| Compound | Space group | System | Method | Remark | Result |
|---|---|---|---|---|---|
| Mg4MoPt3O13 | P1 | Mg and Mo on each other's sites, charge: 0 | ML-r2SCAN | - | energy to exchange two nearby atoms 1.76 eV |
| CaSnIrO5 | #15 | - | ML-r2SCAN | without LO-TO splitting | highest zone-center phonon frequency 768 cm⁻¹ |
| Ta2Ni(110) (I4/mcm)/Ba2ZnSb2(010) (Ibam) interface | - | - | ML-r²SCAN+rVV10 with HSE06 band edges | this method failed a lab check | electron barrier 0.14 eV |
| Li2LuCdCo2Ge3 | P4mm | Li and Cd on each other's sites, charge: 0 | ML-r2SCAN | - | energy to exchange two nearby atoms 0.20 eV |
| ordered Sc2Se1.5S1.5 | #11 | - | ML-r²SCAN+rVV10 | without LO-TO splitting | highest zone-center phonon frequency 357 cm⁻¹ |
| Cs4As2SeN2O3 | #220 | - | ML-HSE06 | - | electronic permittivity 2.90 |
| Ni2P5O16 | #13 | - | ML-r²SCAN+U | - | formation energy -1.95 eV per atom |
| BaFe2(PO4)2 | R-3 | (01-12) surface, from the bulk band edges | ML-HSE06 | - | ionization potential 5.56 eV |
| SbP2O6F | #15 | - | ML-r2SCAN | - | formation energy -2.13 eV per atom |
| amorphous GeAsTe (atomic ratio Ge:As:Te = 40:39:21) | - | - | ML-r²SCAN+rVV10 | a learned potential made the glass | Young's modulus 38.1 GPa |
| SnH18C13N32 | P63 | (11-21) surface | ML-r²SCAN+rVV10 | - | surface energy 0.23 J/m² |
| Rh | Fm-3m | dilute Fe solute | ML-r2SCAN | - | heat of solution from its element -0.39 eV |
| Mn3Os7Rh9W | #25 | (0 0 1) slab | ML-r2SCAN | - | work function 4.86 eV |
| Sr6V5MoO18 | #164 | - | ML-r2SCAN | - | resistivity at 300 K 55 μΩ cm |
| ordered Sr0.75Ca0.25Se | #65 | (2 0 1) slab | ML-r²SCAN+rVV10 | - | ionization potential 4.75 eV |
| Sr3Si8P14 | #121 | - | ML-HSE06 | - | estimated band gap 1.38 eV |
| Gd2Mo2O9 | #2 | - | ML-r2SCAN | - | hole mass 8.4 m_e |
| K4OCl2 | #139 | (0 0 1) slab, from the bulk band edges | ML-r²SCAN+rVV10 | - | ionization potential 2.54 eV |
| Sn4As3 on ZnS(001) | - | - | ML-r2SCAN | - | interface energy 0.64 J/m² |
| Zn3Co on amorphous ZrO2 | - | - | ML-r2SCAN | a learned potential made the glass | unrelaxed work of separation 0.92 J/m² |
| Ni2O(AsO4) | #141 | (1 0 1) slab | ML-r2SCAN | - | work function 6.20 eV |
| Ca2Mg(BO3)2 | #12 | - | ML-DD-RSH-CAM with spin-orbit coupling | - | estimated band gap 8.87 eV |
| Ba2ZnO3(001) (C2/c) on Cu3TaTe4(100) (P-43m) | - | - | ML-r²SCAN+rVV10 | this method failed a lab check | work of separation 0.89 J/m² |
| Ge3V3O8 | #160 | neutral O vacancy, O-rich | ML-r2SCAN | - | formation energy 4.14 eV |